Machine-learning estimates, not calculations

Calculations on a film of rhombohedral yttrium oxyfluoride (0001) on rhombohedral antimony telluride (0001) with ML-estimated r²SCAN+rVV10 yield a work of separation of 0.2 J m⁻².
With ML-estimated r²SCAN+rVV10, we obtain for a film of cubic niobium nitride (100) on rhombohedral LaCuO3 (11-20) a work of separation of 4.4 J m⁻².
Calculations on a film of hexagonal BaAg5 (10-10) on monoclinic zinc tungstate (110) with ML-estimated r²SCAN+rVV10 (remark: this method failed a lab check: work of separation) yield a work of separation of 1.7 J m⁻².
Calculations on a film of hexagonal aluminum diboride (0001) on silicon carbide (111)A [F-43m] with ML-estimated r²SCAN+rVV10 (remark: this method failed a lab check: work of separation) yield a work of separation of 4.5 J m⁻².
Calculations on a film of cubic scandium trialuminide (100) on orthorhombic strontium hafnate (101) with ML-estimated r²SCAN+rVV10 (remark: this method failed a lab check: work of separation) yield a work of separation of 1.8 J m⁻².
With ML-estimated r²SCAN+rVV10, we obtain for Pm-3m Cu3Au(110) on C2/m TiO(001) a work of separation of 2.3 J m⁻².
With ML-estimated r²SCAN+rVV10, we obtain for P4/mmm FePt(101) on P213 CoSi(100) a work of separation of 3.4 J m⁻².
With ML-estimated r²SCAN+rVV10, we obtain for a film of cubic SrTl (100) on cubic LaPd3 (100) a work of separation of 2.9 J m⁻².
With ML-estimated r²SCAN+rVV10, we obtain for a film of hexagonal LaCu2 (10-11) on rhombohedral RbSmSe2 (0001) (remark: this method failed a lab check: work of separation) a work of separation of 0.4 J m⁻².
Calculations on a film of cubic cesium tellurium bromide (100) on Ruddlesden-Popper Ba2ZrS4 (001) with ML-estimated r²SCAN+rVV10 yield a work of separation of 0.2 J m⁻².
With ML-estimated r²SCAN+rVV10, we obtain for a film of hexagonal Nb3Te4 (10-10) on tetragonal niobium phosphide (001) a work of separation of 2.5 J m⁻².
With ML-estimated r²SCAN+rVV10, we obtain for a film of face-centered cubic silver (110) on hexagonal nickel antimonide (0001) a work of separation of 2.3 J m⁻².
Calculations on a film of tetragonal tin (101) on tetragonal Nb3B2 (110) with ML-estimated r²SCAN+rVV10 yield a work of separation of 3.3 J m⁻².
Calculations on a film of orthorhombic tin monosulfide (100) on tetragonal magnesium hydride (101) with ML-estimated r²SCAN+rVV10 yield a work of separation of 0.3 J m⁻².
Calculations on a film of cubic beryllium selenide (110) on orthorhombic zinc silicon nitride (010) with ML-estimated r²SCAN+rVV10 yield a work of separation of 0.8 J m⁻².
With ML-estimated r²SCAN+rVV10, we obtain for P-3m1 ZrTe2(0001) on P63/mmc Na3Sb(10-10) (remark: this method failed a lab check: work of separation) a work of separation of 0.4 J m⁻².
Calculations on a film of tetragonal Sr4P2O (001) on orthorhombic barium iodide (100) with ML-estimated r²SCAN+rVV10 yield a work of separation of 0.3 J m⁻².
With ML-estimated r²SCAN+rVV10, we obtain for R-3m NaN3(01-12) on R-3m CaCN2(01-12) a work of separation of 0.8 J m⁻².
Calculations on P-3m1 Co2AlSi2(11-20) on Pm-3n V3Si(100) with ML-estimated r²SCAN+rVV10 yield a work of separation of 4.2 J m⁻².
Calculations on a film of orthorhombic molybdenum diphosphide (010) on hexagonal magnesium (10-10) with ML-estimated r²SCAN+rVV10 yield a work of separation of 2.3 J m⁻².
Calculations on a film of chalcopyrite silver gallium telluride (101) on monoclinic zirconium trisulfide (001) with ML-estimated r²SCAN+rVV10 yield a work of separation of 0.2 J m⁻².
With ML-estimated r²SCAN+rVV10, we obtain for a film of fcc lead (111) on trigonal Hf2N2S (01-11) (remark: this method failed a lab check: work of separation) a work of separation of 0.6 J m⁻².
With ML-estimated r²SCAN+rVV10, we obtain for a film of cubic ZrRh3 (100) on cubic gallium phosphide (100) (remark: this method failed a lab check: work of separation) a work of separation of 4.1 J m⁻².
Calculations on a film of hexagonal titanium diboride (10-11) on cubic scandium dodecaboride (110) with ML-estimated r²SCAN+rVV10 yield a work of separation of 4 J m⁻².